Output of a DFT surrogate.

When Pnma YScO3(100) on P63/mmc InGaO3(10-12) is calculated with ML-r2SCAN+rVV10 with HSE06 band edges, the valence offset (film less substrate) is 0.30 eV.
We ran ML-r2SCAN+rVV10 with HSE06 band edges on the KH(110)/TiO2(100) (P42/mnm) heterojunction and found that its valence offset (film less substrate) is 1.80 eV.
When Cmm2 V2MoO8(010) on Fm-3m Li2Se(111) is calculated with ML-r2SCAN+rVV10 with HSE06 band edges, the valence offset (film less substrate) is -1.69 eV.
We ran ML-r2SCAN+rVV10 with HSE06 band edges on the MgBr2(0001)/Te(10-10) heterojunction and found that its valence offset (film less substrate) is -3.28 eV.